Machine-learning estimates, not calculations

Task: estimate the surrogate r²SCAN+rVV10 result for P4/nmm SrHCl(001) on C2/c NdB3O6(10-1).
Answer: W_sep 0.3 J/m2